Estimates for ideal, clean interfaces

Crystal	Theory	Remark	Result
P213 FeSi(110) on C2/m HgCdO2(010)	ML-predicted r2SCAN+rVV10	-	work per unit area to separate the interface into two free surfaces 2.7 J/m2
Ce(001) on C(110) (diamond structure)	ML-predicted r2SCAN+rVV10	this method failed its lab check	reversible work per unit area to separate the interface into two free surfaces 4.3 J/m2
Rh(111) on a Ni2B(112) substrate	ML-predicted r2SCAN+rVV10	this method has passed no lab check, and failed one on pairs that react	reversible work per unit area to separate the interface into two free surfaces 4.57 J/m2
I41/a CaZnF4(101) on P63mc CdS(11-20)	ML-predicted r2SCAN+rVV10	-	work per unit area to separate the interface into two free surfaces 0.6 J/m2
orthorhombic YGe3(010)/tetragonal Tb2O2Te(101) stack	ML-predicted r2SCAN+rVV10	this method failed a lab check: work of separation	work per unit area to separate the interface into two free surfaces 1.53 J/m2
tetragonal MoSi2(101)/orthorhombic Sc2Te3(001) stack	ML-predicted r2SCAN+rVV10	this method failed a lab check: work of separation	work per unit area to separate the interface into two free surfaces 1.04 J/m2
hexagonal Ho(0001)/trigonal ZrS2(0001) stack	ML-predicted r2SCAN+rVV10	this method failed a lab check: work of separation	work per unit area to separate the interface into two free surfaces 2.84 J/m2
F-43m ZnS(110) on R-3m B6O(0001)	ML-predicted r2SCAN+rVV10	-	work per unit area to separate the interface into two free surfaces 1.67 J/m2
monoclinic Pt6Si5(001)/monoclinic ZnV2O6(001) stack	ML-predicted r2SCAN+rVV10	this method failed a lab check: work of separation	work per unit area to separate the interface into two free surfaces 0.91 J/m2
tetragonal Sn(100)/orthorhombic SrZnO2(100) stack	ML-predicted r2SCAN+rVV10	this method failed a lab check: work of separation	work per unit area to separate the interface into two free surfaces 0.75 J/m2
Pmc21 InGaN2(010) [wurtzite (10-10)] on P-4m2 AlGaAs2(112) [zincblende (110)]	ML-predicted r2SCAN+rVV10	-	work per unit area to separate the interface into two free surfaces 2.22 J/m2
TiAl(101) on a N-terminated tungsten carbide-type TaN(0001) substrate	ML-predicted r2SCAN+rVV10	this method has passed no lab check, and failed one on pairs that react	reversible work per unit area to separate the interface into two free surfaces 5.62 J/m2